Rough figures, taken from calculations and perturbed at random.

The approximate DFT-r2SCAN number for the single-vacancy formation energy of Ir-vacancy-assisted migration of Ir-site Ag in iridium is about 1.3 eV.
Note that the approximate HSE06 + SOC conduction band offset Ec(AlAs0.125Sb0.875) − Ec(InAs0.125P0.4375Sb0.4375) for the InAs0.125P0.4375Sb0.4375/AlSb0.875As0.125 heterojunction on GaSb(001) is 0.78 eV.
In this work, the energy of the highest-lying transition state in which the impurity atom moves for Ta-vacancy-assisted migration of Ta-site Mg in bcc tantalum at the approximate DFT-r2SCAN level is 0.84 eV.
Here the E_seg (relative to bulk GaN) for bismuth occupying the nitrogen site at the boundary between the AlN layer and the underlying GaN(0001) (at a coverage of 0.71 × 10¹⁴ atoms cm⁻²) is given by approximate DFT-r2SCAN as 0.01 eV.
Note that the approximate DFT-HSE06 E_mig for 3D diffusion for migration of the Sb interstitial in wurtzite beryllium oxide (triply positive) (remark: In r2SCAN a form with the displaced host atom further from the guest, or the host further rearranged, lies up to 0.1 eV below the lowest compact form) is about 2.25 eV.
